Predictions of a model fitted to DFT for real and hypothetical materials

[ML-HSE06 + spin-orbit coupling] In0.25Al0.5Ga0.25N/MgZnO (Mg fraction 0.125), (0001) orientation, at the in-plane lattice constant of AlN (remark: this method failed a lab check): conduction-band edge of Mg0.125Zn0.875O above that of In0.25Al0.5Ga0.25N = -0.01 eV
[ML-r2SCAN with HSE06 band edges] IrSn/InAs (110) (remark: this method failed a lab check): barrier height Φ_Bn = -0.37 eV
[ML-r2SCAN meta-GGA] CuNb2O6 (copper niobium oxide) (space group C2/m): low-frequency dielectric constant = 19.3
[ML-r2SCAN meta-GGA] La15Mg4Zn13In6 (space group Pm): plasma frequency ω_p = 1.57 eV
[ML-r2SCAN meta-GGA] CoCS2N2O (space group Cc): estimated energy band gap = 1.27 eV
[ML-HSE06 hybrid DFT] (03-1)-oriented NaAuI4O12 surface (space group P1), from the bulk band edges: ionization potential (IP) = 8.34 eV
[ML-r2SCAN meta-GGA] ScAg3GeO5 (space group P2/c): hole effective mass m_h* = 1.72 mₑ
[ML-r2SCAN+U] Cu20NbO40V7 (space group P1): estimated energy band gap = 1.42 eV
[ML-r2SCAN, quasi-harmonic to first order] Al7SnP14Os14 (space group Pnma): mean linear thermal expansion coefficient at 300 K from r2SCAN = 5.9 10⁻⁶/K
[ML-r2SCAN+rVV10] Te0.53As0.22Se0.18Ge0.07 glass (remark: a learned potential made the glass): ΔE_f = 0.06 eV atom⁻¹
[ML-r2SCAN meta-GGA] (11-1)-oriented HfSi2O6 surface (space group C2/c), from the bulk band edges: ionization potential (IP) = 8.81 eV
[ML-HSE06 hybrid DFT] Na2LiTm3S6 (sodium lithium thulium sulfide) (space group P-6) (remark: 4f levels left out): estimated energy band gap = 3.08 eV
[ML-r2SCAN+rVV10] CuBS2 (110)/SrWO4 (001) stack (remark: this method failed a lab check): work of separation per unit area = 0.48 J/m²
[ML-HSE06 hybrid DFT] (010)-oriented ordered GeTe0.25S0.75 surface (space group Pmn21), from the bulk band edges: ionization potential (IP) = 4.74 eV
[ML-r2SCAN+rVV10] amorphous In96Al4 oxide (remark: a learned potential made the glass): Young's modulus = 110 GPa
[ML-r2SCAN+rVV10] C10H6ClNO2 (space group P21/c): E_f = -0.15 eV atom⁻¹
[ML-r2SCAN meta-GGA] GdTi2NbO8 (gadolinium titanium niobium oxide) (space group P21/c): incompressibility = 159 GPa
[ML-r2SCAN+rVV10 with HSE06 band edges] LaScO3 (100) (orthorhombic perovskite type) covered by Al (111): barrier height Φ_Bn = 1.70 eV
[ML-r2SCAN meta-GGA] B3O3N (space group P63/m) (remark: without LO-TO splitting): top zone-centre optical mode = 1558 cm-1
[ML-G0W0 with spin-orbit coupling] SnRa2Ba17Se8O47 (space group P1): estimated energy band gap = 5.02 eV
[ML-r2SCAN+U] Ba2PbPaO6 (barium lead protactinium oxide) (space group Fm-3m): estimated energy band gap = 0.00 eV
[ML-r2SCAN meta-GGA] TiFe2/AlGaAs2 (001): γ_int = 1.70 J/m²
[ML-HSE06 + spin-orbit coupling] CdTe/InAlSb (In fraction 0.0625), (001) orientation, at the in-plane lattice constant of GaSb (remark: this method failed a lab check): conduction-band edge of In0.0625Al0.9375Sb above that of CdTe = 0.49 eV
[ML-HSE06 hybrid DFT] Sm3Au3Bi4 intermetallic (space group I-43d), Sb_Bi center (remark: further charges may be stable; 4f levels left out): (1+/0) donor level above the valence band = 0.11 eV